Surrogate-model predictions

- Bi2In4S9(100)/gallium phosphide (110) interface: ML-r2SCAN+rVV10 work of separation 0.69 J/m²